The (13-2) face of tantalum(IV) sulfide (TaS2) in C2/m, #12 was studied in ML-r²SCAN+rVV10, where its surface energy equals 0.34 J/m2.